Neural-network predictions for real and hypothetical materials (not calculations).

Crystal & Theory & Remark & Unrelaxed interfacial separation energy per unit area [J/m²] \\
\hline
crystalline Ag₃ScC₄ gate on a-HfO₂, with 2 interfacial O atoms per nm² & ML-r2SCAN meta-GGA & a learned potential made the glass & 2.92 \\